crystal	space group	system	theory	remark	trap level E$_t$ − E$_v$ (0/+) [eV]
Ga$_3$AlN$_4$	Cm, #8	oxygen replacing nitrogen	ML-r2SCAN with HSE06 band edges	further charges may be stable	3.67
Mg2P2O7	C2/m	La on Mg's site	ML-r2SCAN with HSE06 band edges	further charges may be stable	6.21
Ca$_6$HfO$_8$	Fm-3m, #225	chlorine replacing oxygen	ML-DFT-HSE06	further charges may be stable	5.36
TiSnO$_4$	Cmmm, #65	hydrogen interstitial	ML-r2SCAN with HSE06 band edges	further charges may be stable	3.19
Er$_3$SbO$_3$	C2/m, #12	oxygen vacancy defect	ML-DD-RSH-CAM	further charges may be stable; 4f levels left out	0.29
CdZn4Se5	R3m	In on Cd's site	ML-r2SCAN with HSE06 band edges	further charges may be stable	1.91
BaZrO$_3$ (barium zirconium oxide)	I4/mcm, #140	bromine replacing oxygen	ML-r2SCAN with HSE06 band edges	further charges may be stable	4.66
Bi$_6$WO$_{12}$	R-3, #148	fluorine replacing oxygen	ML-DFT-HSE06	further charges may be stable	2.96
Li$_3$AsTe$_4$	Pmn2$_1$, #31	manganese replacing lithium	ML-r2SCAN with HSE06 band edges	further charges may be stable	1.20
trirutile zinc antimonate	-	arsenic replacing antimony	ML-DD-RSH-CAM	further charges may be stable	1.29
CaAgYS$_3$	P2$_1$/m, #11	zirconium replacing yttrium	ML-DFT-HSE06	further charges may be stable	1.60
Tb$_3$ONSe$_2$	C2/m, #12	neodymium replacing terbium	ML-r2SCAN with HSE06 band edges	further charges may be stable; 4f levels left out	0.12
HfSnO$_4$	Cmmm, #65	niobium replacing hafnium	ML-DD-RSH-CAM	further charges may be stable	4.00
GaO (gallium(II) oxide)	Fm-3m, #225	silicon replacing gallium	ML-DFT-HSE06	further charges may be stable	2.90
BaCuScSeS$_2$	Cmcm, #63	sulfur vacancy defect	ML-r2SCAN with HSE06 band edges	further charges may be stable	1.17
fresnoite (Ba$_2$TiSi$_2$O$_8$)	-	palladium replacing titanium	ML-DFT-HSE06	further charges may be stable	1.17
CuYS$_2$	P3m1, #156	copper self-interstitial	ML-r2SCAN with HSE06 band edges	further charges may be stable	2.24
CdGaSbSe	R3m	In on Cd's site	ML-DFT-HSE06	further charges may be stable	0.97
AgCuCdSiTe$_4$	I-4, #82	zinc replacing copper	ML-DFT-HSE06	further charges may be stable	1.13
BeGeN$_2$	Pna2$_1$, #33	antimony replacing germanium	ML-DFT-HSE06	further charges may be stable	3.81
Ag$_2$O$_3$ (silver sesquioxide)	Fdd2, #43	chlorine replacing oxygen	ML-r2SCAN with HSE06 band edges	further charges may be stable	1.57
K$_4$MgCdSnP$_4$	I-42d, #122	aluminum replacing magnesium	ML-DFT-HSE06	further charges may be stable	1.78
InGaO$_3$	R-3, #148	chlorine replacing oxygen	ML-DFT-HSE06	further charges may be stable	3.43
Rb$_3$Sb (trirubidium antimonide)	P6$_3$/mmc, #194	sulfur replacing antimony	ML-r2SCAN+rVV10 with HSE06 band edges	further charges may be stable	0.59
CdSiAsP	I212121	In on Cd's site	ML-DFT-HSE06	further charges may be stable	1.84
Cd$_5$SeS$_4$	I4/mmm, #139	sulfur vacancy defect	ML-DFT-HSE06	further charges may be stable	1.16
Mg$_2$Zn$_3$InAgTe$_7$	P2$_1$/m, #11	indium on the zinc site	ML-DD-RSH-CAM	further charges may be stable	1.72
NaGd2Al3Si2O12	I41/acd	Na vacancy	ML-r2SCAN with HSE06 band edges	further charges may be stable	0.44
MgGa$_2$ThN$_4$	I-42m, #121	nitrogen vacancy defect	ML-r2SCAN with HSE06 band edges	further charges may be stable	2.61
InAsS$_3$	Pnma, #62	sulfur on the arsenic site	ML-r2SCAN+rVV10 with HSE06 band edges	further charges may be stable	0.79
Lu3GaSb4	P-43m	interstitial Sb	ML-DFT-HSE06	further charges may be stable	0.51
NaPbB$_5$O$_9$	P2$_1$/c, #14	promethium replacing lead	ML-DFT-HSE06	further charges may be stable; 4f levels left out	4.55